Estimated by a model fitted to DFT

{"formula": "monoclinic zirconia", "case": "niobium-arsenic pair (NbZr–AsO)", "xc": "estimated HSE", "remark": "shallow levels aren't counted", "transition level above valence band (+8/+6) [eV]": 0.76}
{"formula": "baddeleyite-type hafnium oxide", "case": "oxygen-indium pair (O(i)–In(Hf))", "xc": "ML-HSE", "remark": "shallow levels aren't counted", "transition level above valence band (0/-1) [eV]": 1.29}
{"formula": "4H-silicon carbide", "case": "nickel-vacancy pair (Ni(i)–V(Si))", "xc": "surrogate HSE", "binding energy (positive if they attract) (v_Si(-2) + Ni_i(0) → v_Si–Ni_i(-2)) [eV]": 3.18}
{"formula": "SiO2", "sg": "P3221", "case": "Ga migration by the interstitial mechanism, α-quartz, charge +1", "xc": "estimated HSE", "migration barrier [eV]": 0.24}
{"formula": "rhombohedral lanthanum aluminate", "case": "diffusion of interstitial antimony, +5 charge state", "xc": "surrogate r²SCAN", "migration barrier [eV]": 2.86}
{"formula": "indium phosphide", "case": "vacancy-boron pair (VIn–BIn)", "xc": "ML-predicted HSE", "binding energy (positive if they attract) (B_In(0) + v_In(0) + h⁺ → B_In–v_In(+1)) [eV]": 0.38}
{"formula": "bromellite (beryllium oxide)", "case": "yttrium-niobium pair (YBe–NbBe)", "xc": "estimated HSE", "binding energy (positive if they attract) (between neutral defects) [eV]": 2.53}
{"formula": "Si", "sg": "Fd-3m", "case": "Al migration by the interstitial mechanism, diamond-cubic, charge +3", "xc": "ML-predicted r²SCAN", "migration barrier [eV]": 1.14}
{"formula": "sinoite (disilicon dinitride oxide)", "case": "carbon-yttrium pair (C(i)–Y(Si))", "xc": "ML-HSE", "binding energy (positive if they attract) (Y_Si(-1) + C_i(+1) → Y_Si–C_i(0)) [eV]": 1.54}
{"formula": "rutile TiO2", "sg": "P42/mnm", "case": "B on Ti's site next to a vacancy of O", "xc": "surrogate HSE", "remark": "shallow levels aren't counted", "transition level above valence band (+2/+1) [eV]": 0.6}
{"formula": "germanium", "case": "fluorine-bismuth pair (FGe–BiGe)", "xc": "surrogate HSE", "binding energy (positive if they attract) (Fermi level at mid-gap) [eV]": 1.23}
{"formula": "θ-alumina", "sg": "C2/m", "case": "hydrogen-silicon pair (H(i)–Si(O))", "xc": "ML-HSE", "remark": "shallow levels aren't counted", "transition level below conduction band (-1/-3) [eV]": 0.65}
{"formula": "ZnS", "sg": "F-43m", "case": "Se migration by the interstitial mechanism, zinc-blende, charge 0", "xc": "ML-r²SCAN", "migration barrier [eV]": 0.72}
{"formula": "zinc oxide", "case": "diffusion of interstitial silicon, neutral", "xc": "estimated r²SCAN", "migration barrier [eV]": 0.95}
{"formula": "gallium nitride", "case": "zinc-cadmium pair (ZnGa–CdGa)", "xc": "ML-estimated HSE", "binding energy (positive if they attract) (Cd_Ga(+1) + Zn_Ga(0) → Cd_Ga–Zn_Ga(+1)) [eV]": 0.43}
{"formula": "cassiterite (tin dioxide)", "case": "chromium-silicon pair (Cr(i)–Si(Sn))", "xc": "ML-estimated HSE", "remark": "shallow levels aren't counted", "transition level below conduction band (+2/+1) [eV]": 0.39}
{"formula": "β-silicon nitride", "case": "diffusion of interstitial rhenium, +2 charge state", "xc": "ML-estimated r²SCAN", "migration barrier [eV]": 1.09}
{"formula": "cubic calcium fluoride", "case": "yttrium-niobium pair (YCa–NbCa)", "xc": "surrogate HSE", "binding energy (positive if they attract) (Nb_Ca(-1) + Y_Ca(+1) → Nb_Ca–Y_Ca(0)) [eV]": 0.84}
{"formula": "monoclinic HZO", "sg": "Pc", "case": "rhenium-copper pair (ReHf–CuHf), alloy in an ordered configuration", "xc": "surrogate HSE", "remark": "shallow levels aren't counted", "transition level above valence band (-5/-6) [eV]": 5.44}
{"formula": "β-gallium oxide", "case": "tantalum-sulfur pair (TaGa–SO)", "xc": "ML-HSE", "binding energy (positive if they attract) (S_O(0) + Ta_Ga(0) → S_O–Ta_Ga(0)) [eV]": -0.06}
{"formula": "2H-molybdenum disulfide", "case": "manganese-germanium pair (MnMo–GeMo)", "xc": "ML-HSE", "binding energy (positive if they attract) (Fermi level at the conduction band's bottom) [eV]": -0.56}
{"formula": "cubic boron nitride", "sg": "F-43m", "case": "fluorine-beryllium pair (FN–BeB)", "xc": "surrogate HSE", "binding energy (positive if they attract) (Be_B(-1) + F_N(0) → Be_B–F_N(-1)) [eV]": 0.98}
{"formula": "rhombohedral yttrium oxyfluoride", "case": "diffusion of interstitial nitrogen, -1 charge state", "xc": "ML-r²SCAN", "migration barrier [eV]": 1.4}
{"formula": "zinc selenide", "case": "indium-germanium pair (InZn–GeZn)", "xc": "ML-HSE", "remark": "shallow levels aren't counted", "transition level above valence band (+3/+1) [eV]": 1.04}
{"formula": "garnet YAG", "case": "diffusion of interstitial gallium, +3 charge state", "xc": "estimated r²SCAN", "migration barrier [eV]": 0.93}
{"formula": "quartz-type germanium dioxide", "case": "defect pair of vanadium in an interstitial position and a missing germanium atom", "xc": "surrogate HSE", "binding energy (positive if they attract) (Fermi level at the host's own trapped hole's level) [eV]": 2.58}
{"formula": "gallium arsenide", "case": "lithium-iron pair (Li(i)–Fe(Ga))", "xc": "ML-estimated HSE", "binding energy (positive if they attract) (Fe_Ga(-1) + Li_i(+1) → Fe_Ga–Li_i(0)) [eV]": 0.48}
{"formula": "wurtzite AlN", "sg": "P63mc", "case": "Be on Al's site next to interstitial Li", "xc": "ML-predicted HSE", "remark": "shallow levels aren't counted", "transition level above valence band (+1/0) [eV]": 0.29}